ML-DFT (r2SCAN) predicts that Sr2AgPO6 in P21/c has an electron effective mass of 3.9 electron masses. ML-r²SCAN+U gives MnB2O4 in P212121 an electron effective mass of 4.0 electron masses. ML-r²SCAN+rVV10 gives ThPdSe2 in P42/nnm an electron effective mass of 0.59 electron masses. ML-r²SCAN+rVV10 predicts that K2Na18Mn3TeS15 in P21 has an electron effective mass of 7.5 electron masses. ML-r²SCAN+rVV10 predicts that Sb3SeCl7 in P3m1 has an electron effective mass of 0.68 electron masses. ML-DFT (r2SCAN) predicts that Cu2HoO4 in C2/c has an electron effective mass of 1.35 electron masses. ML-r²SCAN+U+rVV10 predicts that KPVBr6 in C2 has an electron effective mass of 6.4 electron masses. ML-DFT (r2SCAN) gives MgSnP2O8 in C2/c an electron effective mass of 0.60 electron masses. ML-r²SCAN+rVV10 predicts that C15H14N2OS in P-1 has an electron effective mass of 6.0 electron masses. ML-r²SCAN+U gives Ti2CrNaO6 in C2/c an electron effective mass of 6.4 electron masses. ML-r²SCAN+rVV10 predicts that Ni2Cd4Zn2Mg4Te9Se3 in P1 has an electron effective mass of 2.8 electron masses. ML-DFT (r2SCAN) predicts that GaFeTeS3O3 in Pnnm has an electron effective mass of 8.6 electron masses.